A fitted model's guesses for real and hypothetical materials (not first-principles results):

Within ML-r2SCAN shifted to the HSE06 gap, HgAg2SiS4 (I-42m, #121) is found to have a V_d of 10.0.
Within ML-r2SCAN+rVV10 shifted to the HSE06 gap, C7H10Al3FNO12Se3 (P-1, #2) is found to have a V_d of 31.0.
C14H14SeF3O2 (P-1, #2) was studied in ML-r2SCAN+rVV10 shifted to the HSE06 gap, where its V_d equals 16.0.
RbPmHgS3 (Cmcm) was studied in ML-r2SCAN+rVV10 shifted to the HSE06 gap, where its V_d equals 11.9.